Estimates, from a fitted model

Columns: ML-estimated static dielectric constant; ML-estimated highest zone-center phonon frequency [cm-1]; ML-estimated thermal conductivity κ [W/mK]
YRhWO₆ (P3̄1c): 15.3 802 4.36
MgZrV₂O₈: 12.5 962 3.59
La1.96Zr2Y0.04O7: 28.1 749 1.88
LiMgAsO₄: 7.6 905 4.14
Zn2Si: 20.3 263 8.5
KCl₀.₉₄F₀.₀₆: 4.86 167 3.98
Rb₃FeO₂: 9.4 505 1.27
CsNbZnS₄: 8.5 470 1.08
DyV3O9: 11.7 994 2.90
K₃CsW₂O₈: 6.6 944 1.24
CdZrO₃: 19.8 653 5.2
K₂MgTiO₄: 8.5 795 2.37
CeHf₂O₆: 23.1 740 4.77
Sr₀.₈Ca₀.₂F₂: 7.1 349 3.58
Rb₂BaF₄: 7.5 270 1.30
YTaMoO₆: 24.6 825 3.70
BaTa₂O₆ (P4₂/mnm): 53 896 3.00
Y₄Mg₃Sn₂MoO₁₆: 18.3 775 2.63
K₂ZnSiO₄: 7.6 941 2.19
InCl₃: 6.4 309 1.69
Ba₃Y₂Nb₃N₉O₂₄: 9.6 1360 1.32
KCa₀.₉₂Zn₀.₀₈PO₄: 8.3 1099 1.85
ZrGa₁₂O₂₀: 15.1 796 5.2
Ba₈CoSn₂W₂O₁₉: 18.9 792 1.41
Y₂MnCuO₆: 16.6 649 2.66
BrCO6TbW2: 10.7 1511 2.16
HoGaO₃: 14.1 690 6.7
MnGd2IrO6: 17.2 636 3.10
MgHfN2: 36.7 613 11.4
CsAl₃Ni₄O₉: 7.8 814 4.88
Sr₂GdTaO₆: 28.4 779 2.50
Pb₀.₃₇Cd₀.₆₃F₂ (Fm3̄m): 13.2 347 1.41